At the ML-r2SCAN, quasi-harmonic to first order level, BiAlTeO$_{6}$ (No. 149) shows a direction-averaged linear expansion coefficient α$_{L}$(300 K) computed with the r2SCAN functional of 6.4 ×10⁻⁶ K⁻¹.